Machine-learning estimates, not calculations

[ML-r2SCAN+rVV10] F-43m BeS(110) on Pnma LaYO3(100): ideal work of separation (W_sep) = 1.64 J/m²
[ML-r2SCAN+rVV10] Fddd InOF(100) on I-42d ZnSiAs2(110): ideal work of separation (W_sep) = 1.19 J/m²
[ML-r2SCAN+rVV10] Pm-3m VIr3(110) on P6/mmm LaGa2(0001): ideal work of separation (W_sep) = 4.01 J/m²
[ML-r2SCAN+rVV10] Pbcn W2C(101) on Im-3m Ta(110): ideal work of separation (W_sep) = 5.27 J/m²
[ML-r2SCAN+rVV10] F-43m CdS(111)A on P63/mmc Li3As(0001): ideal work of separation (W_sep) = 1.31 J/m²
[ML-r2SCAN+rVV10] Cmcm InVO4(010) on F-43m GaAs(110): ideal work of separation (W_sep) = 1.22 J/m²
[ML-r2SCAN+rVV10] interface between Pb(111) and Ni2B(101) (CuAl2 type) (remark: this method has passed no lab check, and failed one on pairs that react): separation work = 2.4 J/m²
[ML-r2SCAN+rVV10] Im-3m Mo(110) on I-42d CaGeN2(110) (remark: this method failed a lab check: work of separation): ideal work of separation (W_sep) = 2.66 J/m²
[ML-r2SCAN+rVV10] F-43m GaP(110) on P-31m BaSb2O6(10-11): ideal work of separation (W_sep) = 0.94 J/m²
[ML-r2SCAN+rVV10] P-3m1 Sm2O2S(0001) on Pm-3m CsHgF3(100): ideal work of separation (W_sep) = 1.58 J/m²
[ML-r2SCAN+rVV10] P6/mmm BaAg5(0001) on Pm-3m LuPd(100): ideal work of separation (W_sep) = 2.38 J/m²
[ML-r2SCAN+rVV10] P-62m Pd2Si(0001) on P63/mmc Ta2GaC(0001): ideal work of separation (W_sep) = 4.7 J/m²
[ML-r2SCAN+rVV10] Im-3m Fe(100) on I-42d CuInSe2(101) (remark: this method failed a lab check: work of separation): ideal work of separation (W_sep) = 1.84 J/m²
[ML-r2SCAN+rVV10] C2/m NbSb2(10-1) on I41/amd GdVO4(100) (remark: this method failed a lab check: work of separation): ideal work of separation (W_sep) = 0.36 J/m²
[ML-r2SCAN+rVV10] Fm-3m TiN(100) on Immm Sr2PdO3(001) (remark: this method failed a lab check: work of separation): ideal work of separation (W_sep) = 0.99 J/m²
[ML-r2SCAN+rVV10] interface between Au(001) and Mo-terminated Mo2B(001) (CuAl2 type) (remark: this method has passed no lab check, and failed one on pairs that react): separation work = 3.8 J/m²
[ML-r2SCAN+rVV10] interface between Ag(001) and CeO2(110) (fluorite type) (remark: this method failed a lab check: a work of adhesion's change between two substrates): separation work = 0.94 J/m²
[ML-r2SCAN+rVV10] Imma Zn2SnO4(100) [spinel (110)] on C2/m BaBiO3(10-1): ideal work of separation (W_sep) = 1.99 J/m²
[ML-r2SCAN+rVV10] P4/mmm TaRu(101) on I4/mmm Nd2O2Te(103) (remark: this method failed a lab check: work of separation): ideal work of separation (W_sep) = 1.88 J/m²
[ML-r2SCAN+rVV10] Cmcm LaRh(010) on Im-3m Cr(110): ideal work of separation (W_sep) = 2.6 J/m²
[ML-r2SCAN+rVV10] R-3c Ni3C(01-12) on R-3m Bi(01-12): ideal work of separation (W_sep) = 2.44 J/m²
[ML-r2SCAN+rVV10] interface between Pd(001) and ZnF2(100) (rutile type) (remark: this method has passed no lab check, and failed one on pairs that react): separation work = 0.61 J/m²
[ML-r2SCAN+rVV10] P6/mmm ThIr5(10-10) on I-42d CuPN2(100) (remark: this method failed a lab check: work of separation): ideal work of separation (W_sep) = 3.65 J/m²
[ML-r2SCAN+rVV10] Ba(110) on MoB2(10−14) (rhombohedral MoB2 structure) (remark: this method has passed no lab check, and failed one on pairs that react): separation work = 2.11 J/m²
[ML-r2SCAN+rVV10] I-4 Zr3Te(110) on Pnma CaZrO3(100) (remark: this method failed a lab check: work of separation): ideal work of separation (W_sep) = 2.14 J/m²
[ML-r2SCAN+rVV10] I41md NbP(001) on P42/mnm MnF2(100) (remark: this method failed a lab check: work of separation): ideal work of separation (W_sep) = 2.07 J/m²
[ML-r2SCAN+rVV10] Cmcm FeAl6(001) on P6/mmm YCo5(10-10): ideal work of separation (W_sep) = 4.44 J/m²
[ML-r2SCAN+rVV10] I41md NbP(101) on Fm-3m Fe3Si(110): ideal work of separation (W_sep) = 3.46 J/m²
[ML-r2SCAN+rVV10] P63/mmc Ti2AlC(0001) on P6/mmm NbAu2(11-20): ideal work of separation (W_sep) = 4.79 J/m²
[ML-r2SCAN+rVV10] R-3m Sr2NBr(0001) on I4/mcm TlInSe2(100): ideal work of separation (W_sep) = 0.61 J/m²
[ML-r2SCAN+rVV10] P21/m TaSe3(10-2) on Pm-3m CsPbF3(100) (remark: this method failed a lab check: work of separation): ideal work of separation (W_sep) = 0.41 J/m²
[ML-r2SCAN+rVV10] Pnma Ru2Si(100) on Pm-3m CuAu3(110): ideal work of separation (W_sep) = 3.49 J/m²